Estimates from a network trained on simulations for known or invented materials (not simulated directly)

crystal, symmetry, system, method, remark, result
orthorhombic BiRh₃O₆(100), "Cmmm, orthorhombic", -, ML-RPBE, -, oxygen adsorption energy calculated with the RPBE functional 2.0 eV
CrPd5As, P4/mmm, -, ML-DFT (r2SCAN), -, formation energy per atom -0.3 eV per atom
InF3, Fd-3m, -, ML-DFT (r2SCAN), -, high-frequency dielectric constant 2.0
Ga9Al3O17, R3m, -, ML-DFT (r2SCAN), -, hole effective mass 5 m_e
double-layer CuInP₂Se₆, -, -, ML-r²SCAN+rVV10, this method failed a lab check, interlayer separation energy 0.28 J m⁻²
monoclinic NbAl₂VO₈, "C2, monoclinic", "Al_Nb + Nb_Al antisite pair, charge: 0", ML-DFT (r2SCAN), -, site-exchange energy for two neighboring atoms 1.0 eV
Mn(VO)2(AsO4)2, P21/c, -, ML-r²SCAN+U, -, estimated electronic band gap 1.7 eV
Na2MnCa3, Cm, (001) surface, ML-DFT (r2SCAN), -, surface energy per unit area 0.3 J m⁻²
tetragonal Na₄CuHfSi₂O₉, "P4mm, tetragonal", -, ML-DFT (r2SCAN), -, formation energy per atom -2.5 eV per atom
Ni2SnO4, Fd-3m, -, ML-DFT (r2SCAN), -, G-modulus 59 GPa
rhombohedral Cd₂Sn₃S₄, "R-3m, rhombohedral", -, ML-r²SCAN+rVV10, -, plasma frequency ωp 2.2 eV
rhombohedral Ge₂TeO(01-18), "R-3m, rhombohedral", -, ML-r²SCAN+rVV10, -, surface energy per unit area 0.2 J m⁻²
monolayer PbI2 on Ta(111), -, -, ML-r²SCAN+rVV10, -, unrelaxed interfacial cleavage energy 1.0 J m⁻²
monoclinic Ba₆Pt₂As(11-3), "C2/m, monoclinic", -, ML-DFT (r2SCAN), -, electron work function 2.4 eV
MoNi/amorphous SiO₂ interface, -, -, ML-DFT (r2SCAN), a learned potential made the glass; this method failed a lab check, "Φm,eff 4.3 eV"
orthorhombic NaY₂BeGaO₆, "F222, orthorhombic", "neutral missing oxygen atom, O-rich", ML-DFT (r2SCAN), -, defect formation energy 5.2 eV
Pt₃Sn(111)/monazite-type LaPO₄(010), -, -, ML-r²SCAN+rVV10, this method failed a lab check, work of separation (WoS) 0.6 J m⁻²
InₓGa₁₋ₓP (x = 0.5625)/In₀.₃₇₅Ga₀.₆₂₅As₀.₂₅P₀.₇₅ on a (001) GaAs substrate, -, -, ML-HSE06 + SOC, this method failed a lab check, conduction-band edge of In₀.₃₇₅Ga₀.₆₂₅As₀.₂₅P₀.₇₅ above that of In₀.₅₆₂₅Ga₀.₄₃₇₅P 0.0 eV
double-layer TbNiSe₄, -, -, ML-r²SCAN+rVV10, this method failed a lab check, interlayer separation energy 0.42 J m⁻²
non-crystalline As₀.₃₃Sb₀.₄₁Se₀.₀₈S₀.₁₈, -, -, an ML model of a learned potential, -, mass density 5.1 g cm⁻³
Zn4Cd6Ni5P5N5, I-4, -, ML-DFT (r2SCAN), -, estimated electronic band gap 0.0 eV
orthorhombic Cd₂Cu₂SiHgSe₅S, "P222, orthorhombic", -, ML-DFT (r2SCAN), -, estimated electronic band gap 0.4 eV
tetragonal MnSc₂Cl₆Br₂, "I4₁, tetragonal", -, ML-r²SCAN+U+rVV10, -, electron effective mass 5 m_e
BiRu on amorphous Al2O3, -, -, ML-DFT (r2SCAN), a learned potential made the glass; this method failed a lab check, "Φm,eff 4.2 eV"
amorphous Ge85C12La3 oxide, -, -, ML-r²SCAN+rVV10, a learned potential made the glass, ΔE_form -1.8 eV per atom
trigonal MoTc₂(01-11), "P-3m1, trigonal", -, ML-DFT (r2SCAN), -, surface energy per unit area 2.8 J m⁻²
cubic B (elemental boron), "Im-3m, cubic", dilute In impurity, ML-DFT (r2SCAN), -, impurity solution energy relative to its pure element 4.1 eV
monoclinic BaNa₃Tl₃Br₁₆, "P2, monoclinic", -, ML-r²SCAN+rVV10, -, formation energy per atom -1.1 eV per atom
"non-crystalline GaMgTaOxNy (Ga:Mg:Ta = 60:21:19, O:N = 67:33)", -, -, ML-DFT (r2SCAN), a learned potential made the glass, energy of formation per atom -1.9 eV per atom
amorphous SiO₂/HfO₂ stack with an oxide layer whose cations are 50% lanthanum and 50% thallium, -, -, ML-DFT (r2SCAN), a learned potential made the glass; this method failed a lab check; the HfO2 is largely crystalline, Vt shift -0.92 V
monoclinic CsKZrTe₃, "C2/c, monoclinic", -, ML-r²SCAN+rVV10, -, hole effective mass 0.7 m_e
Sm(0001)/LaRh₂(111) interface, -, -, ML-r²SCAN+rVV10, this method failed a lab check, work of interfacial separation 2.6 J m⁻²